ML estimates for possibly hypothetical materials (not first-principles results).

[ML-DFT (r2SCAN)] Ta6VOs (I4/mmm): elastic stiffness C33 = 322 GPa